ML-r2SCAN with HSE06 band edges predicts that substitutional Cl on the O site (Cl(O)) in Zn2SnPbO6 (P6_3/mmc) (at the allowed chemical potentials that minimize its formation energy) (remark: further charges may be stable) has a defect formation enthalpy with the Fermi energy at midgap of 0.88 eV. ML-r2SCAN with HSE06 band edges predicts that F on S's site in ZnIn2S4 (I-4) (in the growth that favours it most) (remark: further charges may be stable) has a defect formation enthalpy with the Fermi energy at midgap of 0.71 eV. ML-r2SCAN+rVV10 with HSE06 band edges predicts that substitutional Nb on the Co site (Nb(Co)) in ZnCoS2 (P-4m2) (at the allowed chemical potentials that minimize its formation energy) (remark: further charges may be stable) has a defect formation enthalpy with the Fermi energy at midgap of 2.74 eV. ML-r2SCAN with HSE06 band edges gives a H interstitial (H(i)) in CdGeP2 (cadmium germanium phosphide) (I-42d) (at the allowed chemical potentials that minimize its formation energy) (remark: further charges may be stable) a defect formation enthalpy with the Fermi energy at midgap of 1.46 eV. ML-r2SCAN with HSE06 band edges gives a H interstitial (H(i)) in Ag2Al2Se3S (C2) (at the allowed chemical potentials that minimize its formation energy) (remark: further charges may be stable) a defect formation enthalpy with the Fermi energy at midgap of 1.67 eV. ML-r2SCAN+rVV10 with HSE06 band edges gives a Cu vacancy (V(Cu)) in Li2CuSb (F-43m) (at the allowed chemical potentials that minimize its formation energy) (remark: further charges may be stable) a defect formation enthalpy with the Fermi energy at midgap of -0.75 eV. ML-r2SCAN+rVV10 with HSE06 band edges gives a H interstitial (H(i)) in Ca2SnS4 (Ama2) (at the allowed chemical potentials that minimize its formation energy) (remark: further charges may be stable) a defect formation enthalpy with the Fermi energy at midgap of 1.24 eV. ML-r2SCAN with HSE06 band edges gives substitutional Li on the Sr site (Li(Sr)) in Sr6ScAl(BO3)6 (R-3) (at the allowed chemical potentials that minimize its formation energy) (remark: further charges may be stable) a defect formation enthalpy with the Fermi energy at midgap of -0.04 eV. ML-r2SCAN with HSE06 band edges predicts that an Ir antisite on the Bi site in BiGaIr₂Se₆ (P2₁/m) (optimal growth conditions for forming the defect) (remark: further charges may be stable) has a defect formation enthalpy with the Fermi energy at midgap of 1.65 eV. ML-r2SCAN with HSE06 band edges gives Mg on Al's site in ScAlN2 (Pmc21) (in the growth that favours it most) (remark: further charges may be stable) a defect formation enthalpy with the Fermi energy at midgap of 0.15 eV. ML-r2SCAN with HSE06 band edges gives a Cd vacancy (V(Cd)) in BeCdSi2As4 (I-4) (at the allowed chemical potentials that minimize its formation energy) (remark: further charges may be stable) a defect formation enthalpy with the Fermi energy at midgap of 0.97 eV. ML-r2SCAN+rVV10 with HSE06 band edges gives interstitial Sb in CsKIn2Sb8 (P2) (in the growth that favours it most) (remark: further charges may be stable) a defect formation enthalpy with the Fermi energy at midgap of 1.31 eV. ML-r2SCAN+rVV10 with HSE06 band edges gives substitutional N on the Se site (N(Se)) in Sc2Se2S (P2_1/c) (at the allowed chemical potentials that minimize its formation energy) (remark: further charges may be stable) a defect formation enthalpy with the Fermi energy at midgap of 1.36 eV. an ML model of the study of a defect (r2SCAN, against HSE06's band edges) gives Cl on O's site in Ag2MgHfO4 (P2/m) (remark: further charges may be stable) a ΔEf of the defect at midgap under optimal growth conditions for its formation of 2.43 eV. an ML model of the study of a defect (r2SCAN, against HSE06's band edges, with one trapped carrier's self-interaction removed) gives substitutional Ga on the Si site (Ga(Si)) in SiC (silicon carbide) (P6_3mc) (remark: further charges may be stable) a ΔEf of the defect at midgap under optimal growth conditions for its formation of 1.17 eV. ML-r2SCAN with HSE06 band edges gives a Hg antisite on the Zn site (Hg(Zn)) in Ca6Zn7Hg15S28 (P-1) (at the allowed chemical potentials that minimize its formation energy) (remark: further charges may be stable) a defect formation enthalpy with the Fermi energy at midgap of 0.00 eV.